Estimated by a model fitted to DFT

4H-SiC in P63mc, S on Si's site next to W on Si's site / ML-DFT-HSE06 (remark: shallow levels aren't counted) / (-1/0) CTL above the VBM 2.87 eV